According to ML-r²SCAN+rVV10, amorphous Hf63Zr19Y18 oxide (remark: a learned potential made the glass) has a density ρ of 8.0 g cm⁻³.

At the ML-r²SCAN+rVV10 level, amorphous Ti52Ca37B11 oxide (remark: a learned potential made the glass) shows a density ρ of 3.4 g cm⁻³.

At the ML-r²SCAN+rVV10 level, amorphous Al61Sr25Si14 oxide (remark: a learned potential made the glass) shows a density ρ of 3.3 g cm⁻³.

According to ML-r2SCAN meta-GGA, CoTaHf metallic glass (atomic ratio Co:Ta:Hf = 84:8:8) (remark: a learned potential made the glass) has a density ρ of 10.7 g cm⁻³.

According to ML-r²SCAN+rVV10, a-In32.6Al12.7O28.5N26.3 (remark: a learned potential made the glass) has a density ρ of 6.0 g cm⁻³.

At the ML-r²SCAN+rVV10 level, a-GaSiTeSe (atomic ratio Ga:Si:Te:Se = 14:27:36:23) (remark: a learned potential made the glass) shows a density ρ of 4.2 g cm⁻³.

According to ML-r²SCAN+rVV10, a-Nb18.9Ge9.8Al1.8O69.5 (remark: a learned potential made the glass) has a density ρ of 4.0 g cm⁻³.

At the ML-r²SCAN+rVV10 level, a-In21.1Nb7.5Hf6.1Al1.1O64.2 (remark: a learned potential made the glass) shows a density ρ of 6.8 g cm⁻³.

At the ML-r²SCAN+rVV10 level, GaSiAs metallic glass (atomic ratio Ga:Si:As = 63:26:11) (remark: a learned potential made the glass) shows a density ρ of 5.0 g cm⁻³.

According to ML-r²SCAN+rVV10, a-GeSiSb (atomic ratio Ge:Si:Sb = 35:42:23) (remark: a learned potential made the glass) has a density ρ of 4.7 g cm⁻³.

At the ML-r²SCAN+rVV10 level, a-GaSe (atomic ratio Ga:Se = 35:65) (remark: a learned potential made the glass) shows a density ρ of 4.7 g cm⁻³.

According to ML-r²SCAN+rVV10, a-Zr23.4Zn14.9O61.7 (remark: a learned potential made the glass) has a density ρ of 5.5 g cm⁻³.